Neural-network predictions (not first-principles results):

- K3In2CrSe6 (space group C2/m, #12): ML-r²SCAN+rVV10 mh* 1.32 mₑ
- K9Tl3Ir10Rh2Au15 (space group Imma, #74): ML-HSE06 predicted band gap Eg 0.00 eV
- LiTlFe2Br7Cl (space group P-1, #2): ML-r²SCAN+U+rVV10 mh* 4.4 mₑ
- TaMoN/AlGaN2(10-10) contact: ML-r2SCAN specific interface energy γi 0.12 J m-2